{"compound": "Hf4In3Pt", "space_group": "P4/mmm", "method": "ML-r²SCAN", "fraction of daylight transmitted by a 10-nm-thick film [%]": 28}
{"compound": "Bi3Lu2", "space_group": "P4/nmm", "method": "ML-r²SCAN", "modulus of elasticity [GPa]": 61}
{"compound": "VC10P2H8F3", "space_group": "P4mm", "method": "ML-r2SCAN+rVV10 and HSE06", "magnitude of the piezoelectric charge constant under hydrostatic pressure [pC/N]": 2.5}
{"compound": "Cu2PtIn", "space_group": "Cmcm", "method": "ML-r²SCAN", "cell volume per atom [Å^3/atom]": 15}